Machine-learning estimates, not calculations

Within ML-r²SCAN+rVV10, orthorhombic YSi (010) on top of 1T'-MoTe₂ (001) is found to have a work per unit area to separate the interface into two free surfaces of 1.28 J m⁻².